Predictions of a model fitted to DFT for possibly hypothetical materials:

compound, symmetry, case, method, remark, result
polar orthorhombic HfO2, "Pca2_1, orthorhombic", "H_i, at the chemical potential limit most favorable to the defect", ML-r²SCAN with HSE06 band edges, further charges may be stable, defect formation enthalpy with the Fermi energy at midgap 1.28 eV
HgMg3S4, "P-43m, cubic", P_S, "an ML model of the study of a defect (r²SCAN, against HSE06's band edges)", further charges may be stable, ΔHf of the defect at EF = E_VBM + Eg/2 in its most favorable growth limit 2.75 eV
AlSb, P63mc, interstitial B, "an ML model of the study of a defect (r²SCAN, against HSE06's band edges)", further charges may be stable, ΔHf of the defect at EF = E_VBM + Eg/2 in its most favorable growth limit 3.66 eV
Y7LaO12, "C2/c, monoclinic", "Ni_Y, at the chemical potential limit most favorable to the defect", ML-r²SCAN with HSE06 band edges, further charges may be stable, defect formation enthalpy with the Fermi energy at midgap 1.76 eV